Estimates, from a fitted model

Columns: ML-estimated Debye temperature [K]; ML-estimated volume per atom [Å^3]
Mg<sub>2</sub>C (dimagnesium carbide) = 795 13.51
LaCu0.38Ag0.02Te2 = 214 30.0
Nb<sub>2</sub>TiCo<sub>0.03</sub>Mo<sub>0.97</sub> = 314 17.08
Dy<sub>2</sub>Ge<sub>5</sub>Ni<sub>3</sub> = 325 16.43
Cd<sub>2</sub>Ho = 219 23.8
MnCuSi = 415 13.13
PrNi<sub>0.7268</sub>S<sub>0.0632</sub>Bi<sub>1.98</sub> = 187 25.8
In<sub>2</sub>Ag<sub>2</sub>Ba = 175 26.6
YKAsF<sub>9</sub> = 245 15.26
MgHfSi = 395 18.35
Rh<sub>15</sub>Ir<sub>2</sub>Se<sub>15</sub> = 270 17.01
Nd<sub>2</sub>O<sub>0.3</sub>Sc<sub>2.7</sub> = 241 27.0
tetragonal Pb<sub>2</sub>Pd<sub>0.8</sub>Au<sub>0.2</sub> (I4/mcm) = 146 23.6
Hf<sub>0.16</sub>Ta<sub>0.84</sub> = 241 18.83
IrZnYb = 203 18.34
TiPd2Si (I4/mmm) = 263 14.40
Ca<sub>0.6</sub>Eu<sub>0.4</sub>Cu<sub>1.86</sub>P<sub>2</sub> = 307 16.37
SmKSe<sub>2</sub> = 230 29.9
CaNd2NiO5 = 395 13.29
InP3Pd18 = 266 14.71
Ca<sub>2</sub>Li<sub>3</sub>Ge = 331 23.7
Sn<sub>6</sub>Ti<sub>6</sub>Y = 372 20.2
SrOBi = 184 24.7
NbHfV = 208 18.29